# Machine-learning estimates (not simulated directly)

When YIrSnGa2 (space group I-4m2) is calculated with ML-r2SCAN, the predicted bandgap is 0.00 eV.

We ran ML-r2SCAN on HfIr2Co2Ga8 (space group C2/m) and found that its predicted bandgap is 0.00 eV.

When MoB (space group Fm-3m) is calculated with ML-r2SCAN, the predicted bandgap is 0.00 eV.

We ran ML-r2SCAN on Al2ZrO5 (space group Cmcm) and found that its predicted bandgap is 5.00 eV.

We ran ML-r2SCAN on CoNi2 (space group P6_3/mmc) and found that its predicted bandgap is 0.00 eV.

When Be4TeO7 (space group P-1) is calculated with ML-r2SCAN, the predicted bandgap is 3.46 eV.

When Sn5Ge5Te2Se8 (space group C2) is calculated with ML-r2SCAN+rVV10, the predicted bandgap is 0.35 eV.

When K2Mn2Se3 (space group P2_1/c) is calculated with ML-r2SCAN+U, the predicted bandgap is 2.44 eV.

When N11H11ClO2Te (space group P-1) is calculated with ML-r2SCAN+rVV10, the predicted bandgap is 2.24 eV.

We ran ML-r2SCAN on K5Ga2O5(NO3) (space group P-62c) and found that its predicted bandgap is 1.63 eV.

We ran ML-r2SCAN+rVV10 on Y10Zr3Ta12S38 (space group P-3m1) and found that its predicted bandgap is 0.00 eV.

When LiZnAlH6 (space group F-43m) is calculated with ML-r2SCAN, the predicted bandgap is 3.36 eV.